Surrogate-model predictions

{"compound": "monoclinic ZrO₂", "space_group": "P2₁/c", "system": "In–Be complex (In(Zr)–Be(Zr))", "method": "ML-HSE06 hybrid DFT", "pair binding energy (isolated defects minus complex) for Be(Zr)′′ + In(Zr)′ → (Be(Zr)-In(Zr))′′′ [eV]": -0.1}
{"compound": "4H-SiC", "space_group": "P6₃mc", "system": "Co–P complex (Coᵢ–P(C))", "method": "ML-estimated HSE06 hybrid DFT", "pair binding energy (isolated defects minus complex) for n-type limit, EF = Ec [eV]": 0.68}
{"compound": "zircon-type ZrSiO₄", "system": "O–In complex (Oᵢ–In(Zr))", "method": "surrogate HSE06 hybrid DFT", "pair binding energy (isolated defects minus complex) for In(Zr)× + Oᵢ• → (In(Zr)-Oᵢ)• [eV]": 0.97}
{"compound": "wurtzite GaN", "system": "Ti–P complex (Ti(Ga)–P(Ga))", "method": "ML-predicted HSE06 hybrid DFT", "pair binding energy (isolated defects minus complex) for P(Ga)× + Ti(Ga)× → (P(Ga)-Ti(Ga))× [eV]": 0.56}